Rough figures, taken from calculations and perturbed at random

approximate HSE06 predicts that Fe migration by the interstitial mechanism in InGaAs2 (P-4m2) (ordered zinc-blende, charge +1, unpaired electrons: 3) (remark: The search reached its limit of time before it had tried every likely hop, so a lower path is likelier than usual) has a migration barrier (within the (0 0 1) plane) of 0.55 eV.